ML estimates for real and hypothetical materials (not calculations):

[ML-r²SCAN] ScGeSbO₆(110) slab [#102]: r²SCAN adsorption energy of F = 0.48 eV
[ML-RPBE] Sr₂Ca₂SnBiO(112̄0) slab [#164]: RPBE-calculated nitrogen adsorption energy ΔE_N* = 0.53 eV
[an ML model of the study of adsorption in HSE06 (starting from r2SCAN's structures)] Nb₃Te(001) slab [#12]: HSE06 ΔE_ads(Cl) = -1.40 eV
[an ML model of the study of adsorption in HSE06+D4 (starting from r2SCAN+rVV10's structures)] Ti₆TaIr₅(010) slab [#65]: CO adsorption energy (HSE06+D4) = -2.70 eV
[ML-RPBE] Te₂Pd₅Pt₅Se₂(102) slab [#121]: RPBE E_ad(OOH) = 3.92 eV
[ML-RPBE] Zr₆PdSb₂(011̄1) slab [#147]: RPBE-calculated carbon adsorption energy ΔE_C* = 0.71 eV
[an ML model of the study of adsorption in HSE06+D4 (starting from r2SCAN's structures)] Zr₅Pb₃Ag(101̄0) slab [#193]: E_ads(S) from HSE06+D4 = -3.49 eV
[an ML model of the study of adsorption in HSE06 (starting from r2SCAN+rVV10's structures)] ordered AlSb₀.₅As₀.₅(110) slab [#122]: HSE06 ΔE_ads(S) = -0.31 eV
[an ML model of the study of adsorption in HSE06+D4 (starting from r2SCAN's structures)] GaTi3C2 [R3m], (01-15) surface: E_ads(H) from HSE06+D4 = -1.22 eV
[ML-RPBE] Zr₆Sc₁₀Ge₈PPt₄(102) slab [#99]: RPBE-calculated chlorine adsorption energy ΔE_Cl* = -2.62 eV
[ML-r²SCAN] La₄Ag₂O(010) slab [#35]: energy of adsorption of H₂O (r²SCAN meta-GGA) = -0.88 eV
[an ML model of the study of adsorption in HSE06 (starting from r2SCAN's structures)] Tl2Cu2TiS4 [P42/mcm], (100) surface: HSE06 ΔE_ads(H) = 0.88 eV
[ML-r²SCAN] La₂IrPt₃Ga₄(111) slab [#115]: r²SCAN adsorption energy of F = -1.83 eV
[ML-r²SCAN] PtZr₉In₂(001) slab [#123]: r²SCAN adsorption energy of H = -1.07 eV
[an ML model of the study of adsorption in HSE06+D4 (starting from r2SCAN's structures)] Al₈Sb₇N(110) slab [#216]: E_ads(O) from HSE06+D4 = -1.03 eV
[ML-r²SCAN] Ti2SnN [Cmcm], (001) surface: energy of adsorption of OH (r²SCAN meta-GGA) = -1.76 eV
[ML-RPBE] Mo₂Pd(100) slab [#140]: RPBE E_ad(OH) = -1.02 eV
[ML-r²SCAN] Ca₂Zr₂ZnNi₄(100) slab [#123]: energy of adsorption of OOH (r²SCAN meta-GGA) = 1.30 eV
[ML-RPBE] PrAlAu(001) slab [#12]: RPBE E_ad(H₂O) = -0.52 eV
[ML-RPBE] NiPd₂Pt₅(201) slab [#115]: RPBE E_ad(OH) = 0.54 eV
[ML-r²SCAN] Li2Mg6Cu [P-3m1], (0001) surface: energy of adsorption of OH (r²SCAN meta-GGA) = -1.88 eV
[ML-RPBE] ordered Ni₃Sb₀.₅As₀.₅(110) slab [#199]: RPBE E_ad(CH₃) = 0.79 eV
[ML-RPBE] ordered BaRuPtGe₀.₇₅Si₀.₂₅As(010) slab [#5]: RPBE-calculated nitrogen adsorption energy ΔE_N* = 0.69 eV
[ML-RPBE] KBa₂AlTe₄(121) slab [#62]: RPBE-calculated nitrogen adsorption energy ΔE_N* = 1.57 eV
[ML-RPBE] RbBaAu₃(001) slab [#63]: RPBE-calculated carbon adsorption energy ΔE_C* = 4.51 eV
[ML-RPBE] lanthanum(III) oxide(111) slab [#206]: RPBE-calculated hydrogen adsorption energy ΔE_H* = 0.47 eV
[an ML model of the study of adsorption in HSE06 (starting from r2SCAN's structures)] Y₂Te₂O₇(211) slab [#227]: HSE06 ΔE_ads(H) = -0.83 eV
[an ML model of the study of adsorption in HSE06 (starting from r2SCAN+rVV10's structures)] Cu₂SiSe₃(331̄) slab [#9]: HSE06 ΔE_ads(H) = -0.24 eV
[ML-r²SCAN] Tc2Ge [Pnma], (101) surface: r²SCAN adsorption energy of S = -2.36 eV
[ML-RPBE] ordered Mg₀.₅Hg₀.₅S(112) slab [#115]: RPBE-calculated oxygen adsorption energy ΔE_O* = 1.56 eV
[ML-RPBE] La₄PtSn₈(012) slab [#25]: RPBE-calculated hydrogen adsorption energy ΔE_H* = -0.15 eV
[ML-RPBE] Ti₃Hf₂N(0001) slab [#164]: RPBE-calculated hydrogen adsorption energy ΔE_H* = -1.15 eV